A fitted model's guesses for possibly hypothetical materials:

We ran ML-r2SCAN on CaMgZrSn2 [No. 119] and found that its bulk modulus is 59 GPa. We ran ML-r2SCAN on a (010)-oriented Bi2BeO4 surface [No. 14] and found that its ionization potential is 5.33 eV. When a (001)-oriented CuP2O6 surface [No. 60] is calculated with ML-r2SCAN+rVV10, the surface energy is 0.63 J/m². We ran ML-HSE06 on CaZnC4 [No. 191] and found that its predicted band gap is 0.00 eV. We ran ML-r2SCAN+rVV10 with HSE06 band edges on the TiW(110) [bcc (110)]/SiGe(110) contact (remark: this method failed a lab check) and found that its electron barrier is 0.61 eV. When Dy6BC2Cl5 [Fddd] is calculated with ML-r2SCAN, quasi-harmonic to first order, the mean linear thermal expansion at 300 K by r2SCAN is 11.4 10⁻⁶/K. We ran ML-r2SCAN+rVV10 with HSE06 band edges on Li(110) deposited on Ta3N5(110) and found that its electron barrier is 0.12 eV. When MnPt2ZnP3 [No. 129] is calculated with ML-r2SCAN+rVV10, the formation energy is -0.39 eV per atom. We ran ML-PBEsol on a (130)-oriented YAgGe2 surface [No. 63] and found that its surface energy is 0.79 J/m². When amorphous SiO2/HfO2 with an oxide layer of 50% Ag and 50% Zr is calculated with ML-r2SCAN (remark: a learned potential made the glass; this method failed a lab check; the HfO2 is largely crystalline), the threshold shift is -0.677 V. We ran ML-r2SCAN+rVV10 on Pa2S3 [Pnma] and found that its mean linear thermal expansion at 300 K is 9.5 ppm/K. When a stack with a mixed oxide of vanadium (50%) and strontium (50%) between amorphous SiO2 and amorphous HfO2 is calculated with ML-r2SCAN (remark: a learned potential made the glass; this method failed a lab check; the HfO2 is largely crystalline), the threshold shift is -0.637 V. We ran ML-r2SCAN on amorphous Co–Zr–Mo–Fe (38 at.% Co, 35 at.% Zr, 14 at.% Mo and 13 at.% Fe) (remark: a learned potential made the glass) and found that its formation energy is 0.02 eV/atom. When Cu2SbTeSe2 [No. 36] is calculated with ML-HSE06, the predicted band gap is 0.00 eV. When YCoRhGe2 [No. 119] is calculated with ML-r2SCAN, the bulk modulus is 131 GPa. We ran ML-r2SCAN on CuAlGaSe3 [C2221] and found that its electronic permittivity by r2SCAN is 7.58. We ran ML-r2SCAN on a neutral vacant O site in Sr2BiNbO6 [No. 87] (O-rich growth conditions) and found that its formation energy is 4.55 eV. We ran ML-r2SCAN+rVV10 on Tl2In2Ag4GeSe9 [Pmmm] and found that its shear modulus is 17.2 GPa. We ran ML-r2SCAN on Mg6IrGa2 [No. 189] and found that its bulk modulus is 62 GPa. When CaYZrGa2Au [No. 62] is calculated with ML-r2SCAN, the plasma frequency is 2.15 eV. We ran ML-r2SCAN on MgFeGa2 [Pnma] and found that its plasma energy in r2SCAN is 2.38 eV. When the (110) surface of MgNi3Mo [Pm-3m] is calculated with ML-r2SCAN, the surface energy is 1.93 J/m². We ran ML-r2SCAN+rVV10 on LaReO4(CO3) [No. 45] and found that its shear modulus is 19.4 GPa. When a Ce substitutional on Ge in SnGeS3 [No. 14] is calculated with ML-HSE06 (remark: further charges may be stable), the transition level above valence band (0/-1) is 1.12 eV.